These calculated values have been blurred a little, so none is exact.

Approximate r²SCAN puts the energy relative to the main interface site (in place of Si, in the interior of Si0.25Ge0.75) for Ge on (001)-oriented Si0.25Ge0.75 with As occupying Ge or Si lattice sites at the interface (1.59×10¹⁴ per cm²) (remark: the alloy is an ordered stand-in) at 0.0 eV.
The migration barrier (in all three dimensions) for interstitial Cl (Cl_i) diffusion in tetragonal TiSrO3 (I4/mcm, No. 140, tetragonal, charge state +1), according to approximate HSE06, is about 1.82 eV.
If approximate HSE06 is used for In on Hf's site next to Sc on Hf's site in monoclinic HfO2 (P21/c) (remark: the host may rearrange around In_Hf–Sc_Hf(+1)), the resulting transition level above valence band (+1/0) is about 0.80 eV.
For the binding energy (positive if they attract) (Se_Si(+1) + v_Si(-1) → Se_Si–v_Si(0)) of a Se-vacancy complex (VSi–SeSi) in Si, approximate HSE06 yields 2.41 eV.
For the segregation energy (from the interior of GaN) of AlN on (0001) GaN with As substitution for N at the interface (0.71×10¹⁴ per cm²), approximate r²SCAN yields about -0.03 eV.
As for a (20-23) grain boundary in Ru with interstitial O at site 3, the segregation energy per defect with approximate r2SCAN (Ansatz, on a learned potential's structure, grain ang: 16, mesh ang: 32) comes out at about -0.90 eV.
The short answer is that the approximate r²SCAN partition energy (inside In0.5Al0.5As less inside In0.5Ga0.5As) for In0.5Al0.5As on In0.5Ga0.5As(001) with F incorporated interstitially at the interface (1.44×10¹⁴ per cm²) is about -0.55 eV.
The entry for As substituting for Ge in plane 3 (site 1, 4 Ge neighbors) at the a-Ti0.50Ge0.50/Ge interface, sample 2 records the approximate HSE06 (VASP, unrelaxed, k points: 4) shift of the electron barrier as about -0.46 eV.
For the interface of Al0.625Ga0.375P with GaP, coherently strained to (001)-oriented GaP, the approximate HSE06+SOC electron barrier from the first layer into the second is about 0.50 eV.
Approximate HSE06+SOC predicts the electron barrier from the first layer into the second for the interface of CdS0.25Se0.375Te0.375 with MgS0.0625Se0.375Te0.5625, coherently strained to (001)-oriented CdSe0.75Te0.25 to be about 1.0 eV.
The approximate r2SCAN (VASP, unrelaxed) functional places the segregation energy from the bulk for Ga for Ge in the film (site 6, with 3 Ti, 1 Ge and 2 Si as neighbours) at a contact of amorphous Ti0.33(Si,Ge)0.67 on Si0.5Ge0.5, sample 3 at about -1.0 eV.
